Machine-learned estimates follow: all values approximate what the named method would give, and none is a calculation or measurement. Some random noise has been added.

ML-r2SCAN predicts the segregation energy (negative when the best interface site is more stable than a site inside the semiconductor) for an interface between Zr5Pb3 and Si(100) containing O at an interstitial site (remark: an idealized interface) to be -2.0 eV.
The pairing energy (neutral defects, positive means attraction) that ML-HSE06 assigns to the Ni_Be–N_O pair in wurtzite beryllium oxide is 6.9 eV.
If ML-HSE06 is used for a complex of one vacancy and three C and one B on adjoining lattice sites in diamond-cubic germanium (Fd3̄m), the resulting total binding energy (neutral cluster relative to all its separate neutral parts, positive if bound) is 0.5 eV.
If ML-r2SCAN is used for the RhSi/Si(110) heterointerface hosting an extra Mo atom between lattice sites (remark: an idealized interface), the resulting segregation energy per dopant atom is -2.6 eV.
ML-HSE06 complex binding energy (sum of the two neutral formation energies minus that of the neutral pair) for the nearest-neighbour pair of Ta on the Mo sublattice and an adsorbed Au atom in monolayer MoSe2: 1.3 eV.
The table lists the ML-HSE06 binding energy (positive if they attract) (between neutral defects) for a nearest-neighbor Hf_{i}–C_{P} pair in InP (indium phosphide) as about 2.3 eV.
ML-r2SCAN+rVV10 | Pt(111) on PdCoO2(01-12) (delafossite structure) with an amount of O equivalent to 0.40 ML between them (remark: this method has passed no lab check, and failed one on pairs that react) | relaxed work of separation | about 1.51 J m⁻²
This section concerns Sb on Ti's site next to interstitial Nb in tetragonal SrTiO3 (I4/mcm), whose complex binding energy (neutral defects, energy cost of separating the pair) in ML-HSE06 is 1.4 eV.
Turning to the Ru interstitial attached to the ZnV cluster in diamond cubic Si (Fd-3m) (remark: all defects neutral), the ML-HSE06 stepwise interstitial binding energy amounts to 3.4 eV.
With exchange and correlation described by ML-HSE06, the association energy (neutral defects, energy released on pairing) for substitutional silver on the boron site paired with the aluminum interstitial in zincblende BAs is about 2.79 eV.
Here the Eb (neutral pair from neutral constituents, > 0 is attractive) for the scandium-scandium pair (Scᵢ–Sc_Ge) in tetragonal germania is given by ML-HSE06 as 3.6 eV.
The ML-HSE06 interstitial-to-cluster binding energy for Na at an interstitial site added to the dopant-decorated vacancy BV in diamond cubic Si (Fd-3m) (remark: all defects neutral) is 2.9 eV.
Density functional theory with ML-HSE06 puts the binding energy of the complex for neutral defects (isolated defects minus complex) for Ga on Si's site next to interstitial N in HfSiO4 (I41/amd) at about 1.9 eV.
